Task: estimate the ML-r2SCAN with HSE06 band edges result for As on Ga's site in AlInGaAs3 (P-1) (remark: further charges may be stable).
Answer: ε(+/0) − E_v 0.74 eV

Task: estimate the ML-PBEsol result for Ir3ZrSi2 (C2/m).
Answer: bulk resistivity at room temperature 78 uOhm cm